Surrogate-model predictions

Formula & Theory & Remark & Work of separation W$_{sep}$ [J m-2] \\
\hline
cubic LaZn(110)/tetragonal HgCdTe$_{2}$(100) [zincblende (110)] interface & estimated r²SCAN+rVV10 & this method failed a lab check: work of separation & 1.7 \\
cubic RuAl(111)/orthorhombic HfSi$_{2}$(010) interface & estimated r²SCAN+rVV10 & - & 5.8 \\